Values estimated by a neural network.

We ran ML-DFT-r2SCAN on Co2RhPt2 (space group P-3m1, trigonal) and found that its single-crystal elastic constant C33 is 377 GPa.
When CaNi2MgF6 (space group P21/c) is calculated with ML-DFT-r2SCAN, the single-crystal elastic constant C33 is 129 GPa.
We ran ML-DFT-r2SCAN on actinium(III) sulfide (space group Pnma, orthorhombic) and found that its single-crystal elastic constant C33 is 108 GPa.
When Sr2FeAl4Si2 (space group I4/mmm, tetragonal) is calculated with ML-DFT-r2SCAN, the single-crystal elastic constant C33 is 106 GPa.